Neural-network predictions.

[ML-r2SCAN with HSE06 band edges] Au2GeSe3 [Cc, no. 9], selenium antisite on the germanium site, at the allowed chemical potentials that minimize its formation energy (remark: further charges may be stable): formation energy with Fermi level in mid gap = 1.53 eV
[ML-r2SCAN with HSE06 band edges] Ga4TiO8 [C2/m, no. 12], fluorine incorporated on the oxygen sublattice, at the allowed chemical potentials that minimize its formation energy (remark: further charges may be stable): formation energy with Fermi level in mid gap = -1.15 eV
[an ML model of the study of a defect (r2SCAN, against HSE06's band edges)] RaLi4MgTe3P2S6 [P2/c, no. 13], nitrogen incorporated on the tellurium sublattice (remark: further charges may be stable): defect's formation energy in mid-gap, under the growth that favours it = 2.49 eV
[an ML model of the study of a defect (r2SCAN+rVV10, against HSE06's band edges)] Mg3Cd3Ge6As8P4 [P1, no. 1], antimony incorporated on the germanium sublattice (remark: further charges may be stable): defect's formation energy in mid-gap, under the growth that favours it = 0.95 eV
[ML-r2SCAN+rVV10 with HSE06 band edges] PNF2 [Cmc2_1, no. 36], sulfur incorporated on the fluorine sublattice, at the allowed chemical potentials that minimize its formation energy (remark: further charges may be stable): formation energy with Fermi level in mid gap = 1.52 eV
[ML-r2SCAN with HSE06 band edges] sodalite-type Ca4Al6O13, fluorine incorporated on the oxygen sublattice, at the allowed chemical potentials that minimize its formation energy (remark: further charges may be stable): formation energy with Fermi level in mid gap = -0.89 eV
[an ML model of the study of a defect (r2SCAN, against HSE06's band edges, with one trapped carrier's self-interaction removed)] CaSiO3 [C2/c, no. 15], fluorine in an interstitial position (remark: further charges may be stable): defect's formation energy in mid-gap, under the growth that favours it = 0.68 eV
[ML-r2SCAN with HSE06 band edges] Mg2SiSe4 [Pnma], Si on Se's site, in the growth that favours it most (remark: further charges may be stable): formation energy with Fermi level in mid gap = 3.24 eV
[ML-r2SCAN with HSE06 band edges] La2W3O12 [Pbcn], F on O's site, in the growth that favours it most (remark: further charges may be stable): formation energy with Fermi level in mid gap = 0.98 eV
[ML-r2SCAN+rVV10 with HSE06 band edges] LiMg2Al5Te10 [I-4], Si on Al's site, in the growth that favours it most (remark: further charges may be stable): formation energy with Fermi level in mid gap = 0.85 eV
[ML-r2SCAN+rVV10 with HSE06 band edges] In3TaSe4 [I-43m], In vacancy, in the growth that favours it most (remark: further charges may be stable): formation energy with Fermi level in mid gap = -0.07 eV
[ML-r2SCAN with HSE06 band edges] HgIn4P4Se [R3m], interstitial Na, in the growth that favours it most (remark: further charges may be stable): formation energy with Fermi level in mid gap = 0.67 eV
[an ML model of the study of a defect (r2SCAN, against HSE06's band edges)] BaSn3O4 [P-62c, no. 190], hydrogen in an interstitial position (remark: further charges may be stable): defect's formation energy in mid-gap, under the growth that favours it = 1.34 eV
[an ML model of the study of a defect (r2SCAN, against HSE06's band edges)] Ag3CuHf2O6 [P6_3, no. 173], bromine in an interstitial position (remark: further charges may be stable): defect's formation energy in mid-gap, under the growth that favours it = 2.74 eV
[ML-r2SCAN with HSE06 band edges] MgTiO3 [R-3, no. 148], hydrogen in an interstitial position, at the allowed chemical potentials that minimize its formation energy (remark: further charges may be stable): formation energy with Fermi level in mid gap = 0.40 eV
[an ML model of the study of a defect (r2SCAN, against HSE06's band edges)] Sc11Nb3O24 [P1, no. 1], magnesium incorporated on the scandium sublattice (remark: further charges may be stable): defect's formation energy in mid-gap, under the growth that favours it = 0.17 eV
[ML-r2SCAN with HSE06 band edges] V2O5 [Cc, no. 9], molybdenum incorporated on the vanadium sublattice, at the allowed chemical potentials that minimize its formation energy (remark: further charges may be stable): formation energy with Fermi level in mid gap = -1.05 eV
[an ML model of the study of a defect (r2SCAN+rVV10, against HSE06's band edges)] As8S9 [P2/c, no. 13], hydrogen in an interstitial position (remark: further charges may be stable): defect's formation energy in mid-gap, under the growth that favours it = 1.35 eV
[an ML model of the study of a defect (r2SCAN, against HSE06's band edges)] CuSCN [P6_3mc, no. 186], gold incorporated on the sulfur sublattice (remark: further charges may be stable): defect's formation energy in mid-gap, under the growth that favours it = 1.74 eV
[an ML model of the study of a defect (r2SCAN+rVV10, against HSE06's band edges)] SrCaMgP2 [Cmc2_1, no. 36], hydrogen in an interstitial position (remark: further charges may be stable): defect's formation energy in mid-gap, under the growth that favours it = 1.12 eV
[ML-r2SCAN with HSE06 band edges] SiC [R3m, no. 160], arsenic incorporated on the carbon sublattice, at the allowed chemical potentials that minimize its formation energy (remark: further charges may be stable): formation energy with Fermi level in mid gap = 2.65 eV
[ML-r2SCAN with HSE06 band edges] CdBeSe2 [Pna21], Br on Se's site, in the growth that favours it most (remark: further charges may be stable): formation energy with Fermi level in mid gap = 0.39 eV
[ML-r2SCAN+rVV10 with HSE06 band edges] Cd2Ge2As3P [C2, no. 5], tin incorporated on the phosphorus sublattice, at the allowed chemical potentials that minimize its formation energy (remark: further charges may be stable): formation energy with Fermi level in mid gap = 1.20 eV
[ML-r2SCAN with HSE06 band edges] CoNaO2 [R-3m, no. 166], sodium antisite on the cobalt site, at the allowed chemical potentials that minimize its formation energy (remark: further charges may be stable): formation energy with Fermi level in mid gap = 1.86 eV
[ML-r2SCAN with HSE06 band edges] In7GeIrO8 [F-43m, no. 216], nitrogen incorporated on the oxygen sublattice, at the allowed chemical potentials that minimize its formation energy (remark: further charges may be stable): formation energy with Fermi level in mid gap = 1.88 eV
[ML-r2SCAN with HSE06 band edges] Mg3HgS4 [P-43m], N on S's site, in the growth that favours it most (remark: further charges may be stable): formation energy with Fermi level in mid gap = 3.75 eV
[ML-r2SCAN with HSE06 band edges] Ca2Ge3O8 [C2/m, no. 12], antimony incorporated on the germanium sublattice, at the allowed chemical potentials that minimize its formation energy (remark: further charges may be stable): formation energy with Fermi level in mid gap = -0.19 eV
[ML-r2SCAN+rVV10 with HSE06 band edges] GaSe2 [P1, no. 1], phosphorus incorporated on the selenium sublattice, at the allowed chemical potentials that minimize its formation energy (remark: further charges may be stable): formation energy with Fermi level in mid gap = 0.82 eV
[ML-r2SCAN with HSE06 band edges] Tl2UPu2S6 [C2/m, no. 12], sulfur vacancy defect, at the allowed chemical potentials that minimize its formation energy (remark: further charges may be stable): formation energy with Fermi level in mid gap = 1.76 eV
[ML-r2SCAN with HSE06 band edges] AgGa7Si8O28 [P1, no. 1], silver vacancy defect, at the allowed chemical potentials that minimize its formation energy (remark: further charges may be stable): formation energy with Fermi level in mid gap = 2.39 eV
[ML-r2SCAN+rVV10 with HSE06 band edges] Sm3Au3Bi4 [I-43d, no. 220], magnesium incorporated on the bismuth sublattice, at the allowed chemical potentials that minimize its formation energy (remark: further charges may be stable): formation energy with Fermi level in mid gap = 1.60 eV
[ML-r2SCAN with HSE06 band edges] CdZn4O5 [I-4m2, no. 119], boron incorporated on the oxygen sublattice, at the allowed chemical potentials that minimize its formation energy (remark: further charges may be stable): formation energy with Fermi level in mid gap = 3.73 eV